Estimates from a network trained on simulations for known or invented materials (not first-principles results).

ML-r2SCAN+rVV10 run on Si0.713C0.287:H glass (13 at.% H, 2.149 g/cc) (remark: a learned potential made the glass) finished: energy of formation ΔE_f = 0.25 eV/atom
ML-r2SCAN+rVV10 run on Al-Hf-O-N glass (cation ratio Al:Hf = 61:39, N/(N+O) = 0.42) (remark: a learned potential made the glass) finished: energy of formation ΔE_f = -2.55 eV/atom
ML-r2SCAN+rVV10 run on ZnWGeInOx glass (Zn:W:Ge:In = 31:29:24:16) (remark: a learned potential made the glass) finished: energy of formation ΔE_f = -1.92 eV/atom
ML-r2SCAN meta-GGA run on glassy Zr–Si–B (83 at.% Zr, 4 at.% Si and 13 at.% B) (remark: a learned potential made the glass) finished: energy of formation ΔE_f = -0.09 eV/atom
ML-r2SCAN+rVV10 run on amorphous Se12Zr50S38 (remark: a learned potential made the glass) finished: energy of formation ΔE_f = -1.43 eV/atom
ML-r2SCAN+rVV10 run on amorphous Zr55Hf36B9 at 1.640 g/cm³ (remark: a learned potential made the glass) finished: energy of formation ΔE_f = 0.08 eV/atom
ML-r2SCAN meta-GGA run on glassy Fe–Y–Ca (82 at.% Fe, 13 at.% Y and 5 at.% Ca) (remark: a learned potential made the glass) finished: energy of formation ΔE_f = 0.13 eV/atom
ML-r2SCAN+rVV10 run on amorphous Ti92Li8 oxide (remark: a learned potential made the glass) finished: energy of formation ΔE_f = -3.25 eV/atom
ML-r2SCAN+rVV10 run on GeBOx glass (Ge:B = 70:30) (remark: a learned potential made the glass) finished: energy of formation ΔE_f = -1.94 eV/atom
ML-r2SCAN+rVV10 run on AlBSiOx glass (Al:B:Si = 40:34:26) (remark: a learned potential made the glass) finished: energy of formation ΔE_f = -2.89 eV/atom
ML-r2SCAN+rVV10 run on B:H glass (38 at.% H, 2.046 g/cc) (remark: a learned potential made the glass) finished: energy of formation ΔE_f = 0.13 eV/atom
ML-r2SCAN meta-GGA run on Fe–B–S glass (42 at.% Fe, 49 at.% B and 9 at.% S) (remark: a learned potential made the glass) finished: energy of formation ΔE_f = 0.02 eV/atom
ML-r2SCAN+rVV10 run on Al–Se glass (4 at.% Al and 96 at.% Se) (remark: a learned potential made the glass) finished: energy of formation ΔE_f = 0.02 eV/atom
ML-r2SCAN+rVV10 run on ScHfSiOx glass (Sc:Hf:Si = 75:21:4) (remark: a learned potential made the glass) finished: energy of formation ΔE_f = -3.74 eV/atom
ML-r2SCAN+rVV10 run on amorphous C66B26N8 at 2.720 g/cm³ (remark: a learned potential made the glass) finished: energy of formation ΔE_f = 0.33 eV/atom
ML-r2SCAN+rVV10 run on Si–Se–S glass (19 at.% Si, 52 at.% Se and 29 at.% S) (remark: a learned potential made the glass) finished: energy of formation ΔE_f = -0.25 eV/atom
ML-r2SCAN+rVV10 run on Zr–Ga–Te glass (53 at.% Zr, 11 at.% Ga and 36 at.% Te) (remark: a learned potential made the glass) finished: energy of formation ΔE_f = -0.64 eV/atom
ML-r2SCAN+rVV10 run on amorphous Si49La20Zr17Ti14 oxide (remark: a learned potential made the glass) finished: energy of formation ΔE_f = -3.31 eV/atom
ML-r2SCAN meta-GGA run on B0.697C0.303:H glass (67 at.% H) (remark: a learned potential made the glass) finished: energy of formation ΔE_f = -0.79 eV/atom
ML-r2SCAN+rVV10 run on amorphous C94H6 at 2.414 g/cm³ (remark: a learned potential made the glass) finished: energy of formation ΔE_f = 0.55 eV/atom
ML-r2SCAN+rVV10 run on ZnSnSrOx glass (Zn:Sn:Sr = 55:38:7) (remark: a learned potential made the glass) finished: energy of formation ΔE_f = -1.75 eV/atom
ML-r2SCAN+rVV10 run on amorphous Ag70Zn15Sn8Zr7 oxide (remark: a learned potential made the glass) finished: energy of formation ΔE_f = -1.16 eV/atom
ML-r2SCAN+rVV10 run on amorphous Al51Ge43Zr6 oxynitride with 46% N (remark: a learned potential made the glass) finished: energy of formation ΔE_f = -1.78 eV/atom
ML-r2SCAN meta-GGA run on amorphous Fe53B34Zr13 (remark: a learned potential made the glass) finished: energy of formation ΔE_f = -0.12 eV/atom
ML-r2SCAN+rVV10 run on amorphous In60Ga18Zn17Sn5 oxide (remark: a learned potential made the glass) finished: energy of formation ΔE_f = -1.78 eV/atom
ML-r2SCAN+rVV10 run on In–Ge–Te glass (15 at.% In, 70 at.% Ge and 15 at.% Te) (remark: a learned potential made the glass) finished: energy of formation ΔE_f = 0.09 eV/atom
ML-r2SCAN+rVV10 run on Ge–As–Se glass (35 at.% Ge, 25 at.% As and 40 at.% Se) (remark: a learned potential made the glass) finished: energy of formation ΔE_f = -0.07 eV/atom
ML-r2SCAN+rVV10 run on amorphous As67Sc33 oxide (remark: a learned potential made the glass) finished: energy of formation ΔE_f = -2.22 eV/atom
ML-r2SCAN+rVV10 run on La-Ti-Ca-O-N glass (cation ratio La:Ti:Ca = 44:42:14, N/(N+O) = 0.2) (remark: a learned potential made the glass) finished: energy of formation ΔE_f = -3.15 eV/atom
ML-r2SCAN+rVV10 run on Ge–Sb–Te–S glass (19 at.% Ge, 29 at.% Sb, 25 at.% Te and 27 at.% S) (remark: a learned potential made the glass) finished: energy of formation ΔE_f = -0.06 eV/atom
ML-r2SCAN+rVV10 run on Zr-Ca-B-O-N glass (cation ratio Zr:Ca:B = 69:17:14, N/(N+O) = 0.39) (remark: a learned potential made the glass) finished: energy of formation ΔE_f = -2.67 eV/atom
ML-r2SCAN+rVV10 run on amorphous Te51Nb34Se15 oxide (remark: a learned potential made the glass) finished: energy of formation ΔE_f = -1.74 eV/atom